Machine-learning estimates, not calculations

We ran surrogate HSE06 on a nearest-neighbor pair of the gallium vacancy and a Li_Ga substitution in β-Ga2O3 (remark: shallow levels aren't counted) and found that its E(+1/0) − E_VBM is 1.45 eV.
We ran estimated HSE06 on S on the O site beside Be substituting for Al in alpha-Al2O3 (R-3c) and found that its energy lowering upon pairing, Be_Al(+1) + S_O(+4) → Be_Al–S_O(+5) is 3.13 eV.
We ran ML-estimated HSE06 on a vacancy on the Ge sublattice and the Zn_Ge substitutional defect on neighbouring sites in SiGe, ordered as zinc blende (the real alloy is random) (remark: shallow levels aren't counted) and found that its 0/-1 ionization level above the VBM is 0.06 eV.
We ran ML-predicted r2SCAN on Ar interstitial, q = 0 in rhombohedral YOF and found that its migration energy is 1.39 eV.